These calculated values have been blurred a little, so none is exact.

Property: per-defect segregation energy; system: the S-doped Ru (10-11) GB (substitutional, tight site); approximate r2SCAN (Ansatz, relaxing) value: about -1.40 eV.
For a (10-14) grain boundary in Ru (structure 2) with a vacancy at the tight site, the per-defect segregation energy expected from approximate r2SCAN (VASP, on a learned potential's structure, cutoff ev: 450, mesh ang: 32, semicore: True) is -2.21 eV.
The approximate r2SCAN (Ansatz, on a learned potential's structure, mesh ang: 32) value of the per-defect segregation energy for a Σ3(111) grain boundary in Cu with S for its roomy atom, in a 2-fold cell is 0.3 eV.
Checked the approximate r2SCAN (Ansatz, on a learned potential's structure, grain ang: 18, mesh ang: 32, relaxed ang: 12) per-defect segregation energy for a Σ13(510) molybdenum grain boundary containing one vacancy at the spacious site and another at the compressed site and got -3.0 eV.
